ML estimates for real and hypothetical materials:

With ML-HSE06, we obtain for the (0001) surface of trigonal Ni₃SnO₅ [P3] (from the bulk band edges) an ionization potential of 6.0 eV.

With ML-r2SCAN with HSE06's shift, we obtain for amorphous 68BaO–32SiO₂ (mol%) (remark: a learned potential made the glass; this method failed a lab check) a predicted Eg (Tauc) of 4.9 eV.

With ML-r2SCAN+rVV10 with HSE06 band edges, we obtain for a V₃S(100) [I4̄2m] contact on Al₂TiO₅(010) [Cmcm] (remark: this method failed a lab check) a ΦBn of 0.5 eV.

Calculations on the (011) surface of orthorhombic SrLaSiO₃N [P2₁2₁2₁] with ML-r2SCAN yield an ionization potential of 4.0 eV.

Calculations on the (100) surface of orthorhombic Nb₆Rh₂In [Immm] with ML-r2SCAN yield a specific surface energy of 2.2 J/m^2.

With ML-r2SCAN+rVV10 with HSE06 band edges, we obtain for Tl(0001) on AlF3(01−12) (rhombohedral trifluoride structure) a ΦBn of 1.3 eV.

With an ML model of a dielectric-dependent hybrid+SOC, we obtain for Ba0.5Pb0.5Hf0.25Sn0.75O3/CaSnO3 on SrTiO3(001) (remark: this method failed a lab check) a conduction band offset (second layer relative to the first layer) of 0.0 eV.

With ML-r2SCAN, we obtain for orthorhombic Ba₃Ag₂O₅ [Pbca] a static εr of 17.

With ML-r2SCAN+rVV10, we obtain for amorphous 48.4WO₃–41.8PbO–9.9Nb₂O₅ (mol%) (remark: a learned potential made the glass) a formation energy of -2.2 eV per atom.

With ML-r2SCAN+rVV10, we obtain for orthorhombic K₄Ag₂AsP [Amm2] an electron effective mass m* of 0.4 m_e.

Calculations on BaZrCu2As2 [P-3m1] with ML-r2SCAN yield a bulk modulus B0 of 87 GPa.

Calculations on double-layer GeBi₂Te₄ with ML-r2SCAN+rVV10 (remark: this method failed a lab check) yield an interlayer separation energy of 0.31 J/m^2.

With ML-HSE06, we obtain for SrCa2MoO6 [P21/c] a predicted band gap Eg of 3.8 eV.

With ML-r2SCAN, we obtain for rhombohedral La₂V₃Ge [R3̄m] a formation energy per atom of -0.1 eV per atom.

Calculations on SrSn₂As₂(0001) [R3̄m] on a PdCoO₂(0001) [R3̄m] substrate, fit 3 with ML-r2SCAN+rVV10 (remark: this method failed a lab check) yield a work of interfacial separation of 3.0 J/m^2.

Calculations on the (001) surface of orthorhombic Sr₂Bi₂ZnTi₃S₁₂ [Cmm2] with ML-r2SCAN yield a specific surface energy of 0.4 J/m^2.